# Machine-learning estimates for known or invented materials

| Crystal | Space group | Functional | Remark | Result |
|---|---|---|---|---|
| Ti2AlN deposited on zinc oxide (0001) | - | ML-DFT (r2SCAN) | - | interface energy E_int -4.73 J m-2 |
| Ca2SrAsCl3 | No. 123 | ML-r2SCAN+rVV10 | - | average electron effective mass 0.51 m_e |
| Pd4Se(110) deposited on cadmium diarsenide (100), fit 3 | - | ML-r2SCAN+rVV10 | this method failed a lab check | work of separation W_sep 2.41 J m-2 |
| LiTl3F6 | Fm-3m | ML-DFT (r2SCAN) | - | average electron effective mass 1.19 m_e |